crystal, symmetry, case, method, remark, result
HgTiO2F, Ima2, -, ML-r2SCAN, -, volume per atom 14 Å^3/atom
Rb2Tb3Gd2AlS10, Pna2_1, at a temperature of 300 K, ML-r²SCAN+rVV10, -, coherences' conductivity κ_C as a percentage of total lattice thermal conductivity 15
Sr4Sn2Mo3O12, Pc, -, ML-r²SCAN + spin-orbit coupling, -, spin-splitting energy ΔE (CB) 1 meV
BaCr4P2, R-3m, -, ML-r2SCAN, -, absorptive part of the interband relative permittivity at 1 eV 17
La4AsTlSe2, P2/m, -, ML-r²SCAN+rVV10, -, L* value 60
Ta10Nb10IrRh3, P1, -, ML-r2SCAN, -, E-modulus 206 GPa
Y4GaNBi, Cmcm, -, ML-r2SCAN, -, reflectance at 633 nm 43 %
NbP(001) on top of CaNb2O6(110), -, -, ML-r²SCAN+rVV10 with HSE06 band edges, this method failed a lab check, Schottky barrier Φ_p 4.4 eV